Compound; Space group; Case; Theory; E_f [eV]
K2B4O5(OH)4·H2O; #2; neutral vacancy on the K sublattice, K-rich conditions; ML-DFT (r2SCAN); 5.8
BaAl2Bi2; P21/m; neutral Bi vacancy, Bi-rich; ML-DFT (r2SCAN); 1.2
Ca6In3Ga5Sb2Se14; #2; neutral vacancy on the Se sublattice, Se-rich conditions; ML-r2SCAN+rVV10; 2.8
GaZr3F2; #194; neutral vacancy on the F sublattice, F-rich conditions; ML-DFT (r2SCAN); 4.5